Estimates, from a fitted model

# ML-estimated refractive index; ML-estimated compression modulus [GPa]
CI₃ (P6₃/m) | 2.47, 8.7
Pb₀.₅₁₈₉Ba₀.₀₃₃₁Cd₀.₂₇₃Sr₀.₁₇₅F₂ | 1.67, 64
Mg₀.₁₅Cd₀.₈₅Pb₂F₆ | 1.73, 58
TaAu3O4 | 2.73, 106
Ti₃FeSb₅O₁₅ (Fmm2) | 2.34, 71
PtS₀.₉Se₀.₁ | 3.59, 134
Na₂Ta₃In₂Ag₉S₁₆ | 2.47, 39.5
Ni₀.₁Zn₀.₉O | 2.00, 145